Machine-learning estimates for real and hypothetical materials

We ran ML-r2SCAN+rVV10 on amorphous P80Al20 oxide (remark: a learned potential made the glass) and found that its Young's modulus is 56 GPa.